Neural-network predictions for possibly hypothetical materials (not first-principles results).

1. Ca(111) on top of antifluorite-type Na2O(111): ML-r2SCAN+rVV10 (remark: this method failed a lab check) work of adhesion (capped at twice the metal surface energy) 0.359 J m⁻²
2. W(110) on top of C(111) (diamond type): ML-r2SCAN+rVV10 (remark: this method failed a lab check) work of adhesion (capped at twice the metal surface energy) 2.77 J m⁻²
3. Zn(0001) on top of rock salt-type VN(001): ML-r2SCAN+rVV10 (remark: this method failed a lab check) work of adhesion (capped at twice the metal surface energy) 1.06 J m⁻²
4. AgMg(110) on top of α-MoB-type MoB(112): ML-r2SCAN+rVV10 (remark: this method failed a lab check) work of adhesion (capped at twice the metal surface energy) 2.19 J m⁻²
5. Pd(111) on top of Ta-terminated TaN(10−12) (tungsten carbide type): ML-r2SCAN+rVV10 (remark: this method failed a lab check) work of adhesion (capped at twice the metal surface energy) 3.72 J m⁻²
6. Bi(0001) on top of SiO2(101) (α-cristobalite type): ML-r2SCAN+rVV10 (remark: this method failed a lab check) work of adhesion (capped at twice the metal surface energy) 0.189 J m⁻²
7. Ru(0001) on top of rock salt-type TiN(001): ML-r2SCAN+rVV10 (remark: this method failed a lab check) work of adhesion (capped at twice the metal surface energy) 2.92 J m⁻²
8. Ga(010) on top of Al2O3(100) (β-gallia type): ML-r2SCAN+rVV10 (remark: this method failed a lab check) work of adhesion (capped at twice the metal surface energy) 0.320 J m⁻²
9. Ir(001) on Ti-ended Ti2SC(0001) (211 MAX structure): ML-r2SCAN+rVV10 (remark: this method failed a lab check) work of adhesion (capped at twice the metal surface energy) 6.2 J m⁻²
10. Cd(0001) on NaF(001) (rock salt structure): ML-r2SCAN+rVV10 (remark: this method failed a lab check) work of adhesion (capped at twice the metal surface energy) 0.295 J m⁻²
11. V(110) on top of O-terminated delafossite-type PtCoO2(01−11): ML-r2SCAN+rVV10 (remark: this method failed a lab check) work of adhesion (capped at twice the metal surface energy) 4.57 J m⁻²
12. Ni(111) on SiC(110) (zinc blende structure): ML-r2SCAN+rVV10 (remark: this method failed a lab check) work of adhesion (capped at twice the metal surface energy) 3.70 J m⁻²